Machine-learning estimates for possibly hypothetical materials:

With ML-r²SCAN+rVV10, we obtain for amorphous Si55In45 oxide (remark: a learned potential made the glass) an energy of formation ΔE_f of -2.45 eV per atom.
With ML-r²SCAN, we obtain for Mn3ZnC2 [P6_3/mmc] a bulk modulus B of 157 GPa.
Calculations on Rh2Sn on CdTe(001) with ML-r²SCAN yield an interfacial energy of 0.76 J m⁻².
Calculations on PbWS4 [P21/m] with ML-r²SCAN+rVV10, without spin-orbit coupling, over all directions yield an electron band mass of 0.88 m0.
With ML-r²SCAN with HSE06's shift, we obtain for amorphous Sb45Se32Si23 (remark: a learned potential made the glass; this method failed a lab check) an estimated Tauc bandgap E_g of 0.64 eV.
With ML-r²SCAN, we obtain for a-HfO2 with a crystalline NbZrC2 overlayer (remark: a learned potential made the glass; this method failed a lab check) a Φ_m,eff of 4.05 eV.
With ML-r²SCAN with HSE06 band edges, we obtain for Sr on Sn's site in Sr4Hf3SnO12 [P-1] (in the growth that favours it most) (remark: further charges may be stable) a defect formation energy with E_F halfway between the VBM and CBM of 1.23 eV.
Calculations on a film of orthorhombic AuSn4(010) on orthorhombic antimony selenide (100) with ML-r²SCAN+rVV10 with HSE06 band edges (remark: this method failed a lab check) yield an electron Schottky barrier of 0.24 eV.